Estimated by a model fitted to DFT

According to ML-predicted hybrid DFT (HSE06), Ba migration by the interstitial mechanism in InGaZnO4 in P2/m (ordered crystalline, charge +2) has a migration barrier of 1.44 eV.
According to ML-estimated hybrid DFT (HSE06), an Al(Hf)-Mg(Zr) pair in monoclinic hafnium zirconate in Pc, #7 (ordered alloy phase) (remark: shallow levels aren't counted) has a (-/0) acceptor level above the valence band of 1.28 eV.